| Crystal | Method | Electron barrier [eV] |
|---|---|---|
| Ag(001) coating on SiO2(001) (α-cristobalite structure) | ML-r²SCAN+rVV10 with HSE06 band edges | 3.4 |
| CuAu(101) coating on YTaO4(−111) (M′-fergusonite structure) | ML-r²SCAN+rVV10 with HSE06 band edges | 2.0 |
| Cu(111) coating on LaGaO3(010) (orthorhombic perovskite structure) | ML-r²SCAN+rVV10 with HSE06 band edges | 2.9 |
| Co(0001) coating on LaScO3(001) (orthorhombic perovskite structure) | ML-r²SCAN+rVV10 with HSE06 band edges | 2.3 |
| Sc(0001) coating on TiO2-terminated BaTiO3(001) (cubic perovskite structure) | ML-r²SCAN+rVV10 with HSE06 band edges | -0.1 |
| CuPd(110) coating on LiF(001) (rock salt structure) | ML-r²SCAN+rVV10 with HSE06 band edges | 6.4 |
| TiN(001) on Pb-ended PbTiO3(100) (tetragonal perovskite structure) | ML-r²SCAN+rVV10 with HSE06 band edges | 0.5 |
| Fe(110) coating on InTaO4(010) (wolframite structure) | ML-r²SCAN+rVV10 with HSE06 band edges | 1.4 |
| Zr(0001) on TiO2-ended BaTiO3(001) (cubic perovskite structure) | ML-r²SCAN+rVV10 with HSE06 band edges | -0.1 |
| Ru(0001) on LiNbO3(11−20) (lithium niobate structure) | ML-r²SCAN+rVV10 with HSE06 band edges | 1.2 |
| Tl(0001) coating on La2O3(0001) (A-type sesquioxide structure) | ML-r²SCAN+rVV10 with HSE06 band edges | 2.0 |
| CuAu(101) coating on ZrO2(110) (polar orthorhombic hafnia structure) | ML-r²SCAN+rVV10 with HSE06 band edges | 2.5 |